orthorhombic RhNi3Br2 (space group Cmmm, orthorhombic), neutral vacant rhodium site (Vac_Rh), in the rhodium-rich limit; ML-r2SCAN meta-GGA; E_f: 1.01 eV
Pd(111) on Y2Si2O7(110) (thortveitite structure); ML-r2SCAN+rVV10 with HSE06 band edges; n-type Schottky barrier: 3.15 eV
β-AlGaO3/β-Al0.75In0.5Ga0.75O3 interface, coherently strained to (−201)-oriented β-Y2O3; an ML model of a dielectric-dependent hybrid + spin-orbit coupling (remark: this method failed a lab check); conduction-band edge of β-Al0.75In0.5Ga0.75O3 above that of β-AlGaO3: -0.54 eV
monoclinic Na2Sc2NpS6(100) (space group C2/m, monoclinic); ML-r2SCAN meta-GGA; surface energy σ: 0.44 J/m2
tetragonal YMg2Pt9(100) (space group P4/mmm, tetragonal); ML-r2SCAN meta-GGA; surface energy σ: 1.84 J/m2
monoclinic Y6As3PS2 (space group C2/m, monoclinic); ML-r2SCAN meta-GGA; bulk modulus: 88 GPa
amorphous La45Nb26C16Bi13 oxide; ML-r2SCAN with HSE06's shift (remark: a learned potential made the glass; this method failed a lab check); estimated optical band gap (Tauc): 4.27 eV
a-Si45Te40Ag15; ML-r2SCAN with HSE06's shift (remark: a learned potential made the glass; this method failed a lab check); estimated optical band gap (Tauc): 0.64 eV